Estimates, from a fitted model

Columns: ML-estimated fundamental gap [eV]; ML-estimated enthalpy of formation [eV atom⁻¹]; ML-estimated compression modulus [gigapascals]
SrScTlS3 = 2.06 -1.84 51
AlVO4 (I41/amd) = 3.27 -2.81 150
Sn2NbS2I3 = 1.35 -0.62 26
CsSrPO4 = 7.21 -3.00 53
Lu0.57Er0.43VO4 = 3.64 -3.15 140
NbO2Br = 2.33 -2.34 41
Ti0.1994Sr0.9086Fe1.222Sb = 0.17 -0.54 60
Sr2ZnMn2(CsO)2 = 1.44 -1.20 32
CoC2(ON)2 = 3.86 -0.49 37
Sr3Bi2 = 0.46 -0.99 34
HfN1.28O0.05 = 2.10 -1.87 230
Li0.1Ni0.9O = 3.82 -1.33 180
V2Sr0.7Cd1.3O7 = 2.71 -2.35 76
NaGaSi3Se8 = 2.83 -0.72 27
Cd4SbAsS = 0.58 -0.25 47
Ba4ErV4BrO15 = 3.11 -3.02 64